tetragonal Ga₂AsP(001) [zincblende (100)] with a cubic strontium fluoride (111) overlayer by ML-r2SCAN+rVV10 (remark: this method failed a lab check) → work of separation 0.52 J/m²